formula & symmetry & case & method & Tr(κL)/3 of the isotopically pure material at room temperature (BTE, r2SCAN functional) [W m⁻¹ K⁻¹] \\
\hline
PdSnZr & Cc, no. 9 & temperature: 300 & ML-r²SCAN & 10.7 \\